Compound & Space group & Case & Functional & Remark & Result \\
\hline
FeMn₂PbRh₄ & Pmmn, No. 59 & (001) facet & ML-r²SCAN & - & ΔE_CH₃* (r2SCAN) 0.70 eV \\
monolayer PtTe2 on PdTe2 & - & - & ML-r²SCAN+rVV10 with HSE06 band edges & this method failed a lab check & Ec − EF at the interface 0.67 eV \\
orthorhombic Fe₃Al₂Si₄(001) on top of trigonal SiO₂(101̄0) & - & - & ML-r²SCAN+rVV10 & this method failed a lab check & interface separation energy 2.93 J m-2 \\
amorphous Ga46Si32La22 oxide & - & - & ML-r²SCAN+rVV10 & a learned potential made the glass & formation energy per atom (E_form) -2.76 eV per atom \\
BaSm2PtO5 & P4/mbm & V on Pt's site & ML-HSE06 & further charges may be stable; 4f levels left out & (+1/0) CTL above the VBM 2.18 eV \\
BaSc₂Se₄ & Ccc2, No. 37 & (010) facet, from the bulk band edges & ML-r²SCAN+rVV10 & - & ionization potential 5.23 eV \\
Cu₅O₉WZn & C2, No. 5 & - & ML-PBEsol & - & shear modulus μ 40.6 GPa \\
MgSb2CS6 & P31m & - & ML-HSE06 & - & predicted band-gap energy 1.71 eV \\
B₁₄Co₂Sc₂V₃ & P4mm, No. 99 & - & ML-r²SCAN, quasi-harmonic to first order & - & mean linear thermal expansion coefficient at room temperature from r2SCAN 6.2 ppm/°C \\
Ti₃Rh₅/Ga₂AsP(001) stack & - & - & ML-r²SCAN with HSE06 band edges & this method failed a lab check & Ec − EF at the interface 1.00 eV \\
GaInP2 & R3m & Si on Ga's site & ML-r²SCAN with HSE06 band edges & further charges may be stable & (+1/0) CTL above the VBM 1.53 eV \\
CN₃Nb & I2₁2₁2₁, No. 24 & - & ML-HSE06 & - & electronic dielectric constant 7.53 \\
Mn₄NSiTa₂ & P3̄m1, No. 164 & (101̄0) facet & ML-r²SCAN & - & work function φ 4.32 eV \\
Hf₃Rh₅/4H-SiC(0001) stack & - & - & ML-r²SCAN with HSE06 band edges & this method failed a lab check & Ec − EF at the interface 1.40 eV \\
Hf₅Sb₃Zn & P6₃/mcm, No. 193 & (213̄2) facet & ML-r²SCAN & - & E_surf 1.46 J m-2 \\
amorphous W64B34P2 & - & - & ML-r²SCAN & a learned potential made the glass & volumetric mass density 16.10 g/cm^3 \\
GaBO₃ (gallium orthoborate) & Pna2₁, No. 33 & - & ML-r²SCAN & - & r2SCAN high-frequency relative permittivity 3.28 \\
Al₃Ba₁₄F₄Y₃ & P6̄m2, No. 187 & (112̄2) facet & ML-r²SCAN & - & work function φ 2.36 eV \\
GaIn₃O₆ & Cmc2₁, No. 36 & point defect Cr_Ga & ML-DD-RSH-CAM & further charges may be stable & (+1/0) CTL above the VBM 2.73 eV \\
Cu₂O₅W & C2/m, No. 12 & - & ML-r²SCAN and HSE06 & - & electronic dielectric constant 3.73 \\
Mg₃N₄W & C2, No. 5 & (100) facet & ML-r²SCAN & - & ionization potential 4.65 eV \\
S₃SeW₂ & Pm, No. 6 & point defect O_S & ML-r²SCAN+rVV10 with HSE06 band edges & further charges may be stable & acceptor ionization energy (0/-1) 1.61 eV \\
a-Al₀.₈₅Ge₀.₁₅Ox & - & - & ML-r²SCAN & a learned potential made the glass & DC dielectric constant 8.8 \\
Ni(111) coating on LaAlO₃(101̄4) & - & - & ML-r²SCAN+rVV10 with HSE06 band edges & - & Ec − EF at the interface 1.67 eV \\